largely disordered RhZr electrode on amorphous ZrO2, with 7 O/nm² at the interface; ML-DFT-r2SCAN (remark: a learned potential made the glass; this method failed a lab check); WF_eff: 3.78 eV
Zr in Ti at 900 K; ML-DFT-r2SCAN; free energy of solute segregation to grain boundaries: -0.16 eV
La3NiCo2Al6 (R-3m, no. 166); ML-DFT-r2SCAN; bulk modulus B0: 83 GPa
KCTc2N5 (P21/c, no. 14); ML-DFT-HSE06; estimated band-gap energy: 1.32 eV